Estimated by a model fitted to DFT

C2/m TaAs2(20-1) on Fm-3m NaF(100) by ML-r2SCAN+rVV10 (remark: this method failed a lab check: work of separation) => work of separation per unit area 0.31 J/m²
Pt2Si3(0001) [P6_3/mmc]/ZrSe2(0001) [P-3m1] interface by ML-r2SCAN+rVV10 (remark: this method failed a lab check: work of separation) => work of separation per unit area 1.29 J/m²
Ni2Si(101) [Pnma]/KSmS2(0001) [R-3m] interface by ML-r2SCAN+rVV10 (remark: this method failed a lab check: work of separation) => work of separation per unit area 0.42 J/m²
TiW(111) [Fd-3m] [bcc (111)]/YSF(0001) [P6_3/mmc] interface by ML-r2SCAN+rVV10 (remark: this method failed a lab check: work of separation) => work of separation per unit area 1.59 J/m²